# Properties predicted by machine learning for known or invented materials (not calculations)

When a-Ga0.09Ge0.43Te0.48 is calculated with ML-r2SCAN+rVV10 (remark: a learned potential made the glass), the tensile modulus is 33 GPa.
When amorphous As7S83Se10 is calculated with ML-r2SCAN+rVV10 (remark: a learned potential made the glass), the tensile modulus is 11 GPa.
When a-Si0.67Y0.17Ca0.1P0.06O1.845 is calculated with ML-r2SCAN+rVV10 (remark: a learned potential made the glass), the tensile modulus is 70 GPa.
We ran ML-r2SCAN+rVV10 on a-Ge0.06Te0.33Se0.61 (remark: a learned potential made the glass) and found that its tensile modulus is 15 GPa.
When amorphous Co49B23Fe28 is calculated with ML-DFT (r2SCAN) (remark: a learned potential made the glass; the modulus is about 15% above a fully relaxed glass's), the tensile modulus is 187 GPa.
When a-Zn0.5Si0.2Al0.2Sn0.1O1.4 is calculated with ML-r2SCAN+rVV10 (remark: a learned potential made the glass), the tensile modulus is 100 GPa.
We ran ML-r2SCAN+rVV10 on a-Nb0.34Ta0.3Al0.2Si0.16O2.22 (remark: a learned potential made the glass) and found that its tensile modulus is 77 GPa.
We ran ML-r2SCAN+rVV10 on amorphous titanium lanthanum oxynitride (La/(Ti+La) = 0.37, N/(N+O) = 0.1) (remark: a learned potential made the glass) and found that its tensile modulus is 105 GPa.
When a-Sb0.18Te0.82 is calculated with ML-r2SCAN+rVV10 (remark: a learned potential made the glass), the tensile modulus is 20 GPa.
We ran ML-r2SCAN+rVV10 on a-Mg0.65Ta0.35O1.525 (remark: a learned potential made the glass) and found that its tensile modulus is 119 GPa.
When amorphous Pb61Ga23Hf16 oxide is calculated with ML-r2SCAN+rVV10 (remark: a learned potential made the glass), the tensile modulus is 45 GPa.
We ran ML-r2SCAN+rVV10 on amorphous silicon boron magnesium oxynitride (B/(Si+B+Mg) = 0.27, Mg/(Si+B+Mg) = 0.14, N/(N+O) = 0.43) (remark: a learned potential made the glass) and found that its tensile modulus is 119 GPa.
When a-Ge0.32B0.44C0.18O0.06 (2.800 g/cc) is calculated with ML-r2SCAN+rVV10 (remark: a learned potential made the glass), the tensile modulus is 241 GPa.
When amorphous Ge19S71Se10 is calculated with ML-r2SCAN+rVV10 (remark: a learned potential made the glass), the tensile modulus is 11 GPa.
When a-Zr0.32Pb0.29La0.21Te0.18O1.605 is calculated with ML-r2SCAN+rVV10 (remark: a learned potential made the glass), the tensile modulus is 55 GPa.
We ran ML-DFT (r2SCAN) on a-Ga0.65B0.25N0.1 (remark: a learned potential made the glass; the modulus is about 15% above a fully relaxed glass's) and found that its tensile modulus is 96 GPa.
When amorphous Cu93Ta7 oxide is calculated with ML-r2SCAN+rVV10 (remark: a learned potential made the glass), the tensile modulus is 76 GPa.
We ran ML-r2SCAN+rVV10 on a-C-H-Si (31 at.% H and 18 at.% Si, balance C, 2.443 g/cc) (remark: a learned potential made the glass) and found that its tensile modulus is 207 GPa.
When Fe0.53Sc0.25Nb0.22 metallic glass is calculated with ML-DFT (r2SCAN) (remark: a learned potential made the glass; the modulus is about 15% above a fully relaxed glass's), the tensile modulus is 91 GPa.
We ran ML-r2SCAN+rVV10 on a-Hf0.79Al0.21O1.9 (remark: a learned potential made the glass) and found that its tensile modulus is 154 GPa.
When amorphous Al41Co18In20Ta21 is calculated with ML-DFT (r2SCAN) (remark: a learned potential made the glass; the modulus is about 15% above a fully relaxed glass's), the tensile modulus is 112 GPa.
When amorphous Si57Sc43 oxide is calculated with ML-r2SCAN+rVV10 (remark: a learned potential made the glass), the tensile modulus is 85 GPa.
When a-Mg0.91N0.09 (2.519 g/cc) is calculated with ML-r2SCAN+rVV10 (remark: a learned potential made the glass), the tensile modulus is 65 GPa.
When amorphous hafnium zirconium oxynitride (Zr/(Hf+Zr) = 0.36, N/(N+O) = 0.41) is calculated with ML-r2SCAN+rVV10 (remark: a learned potential made the glass), the tensile modulus is 159 GPa.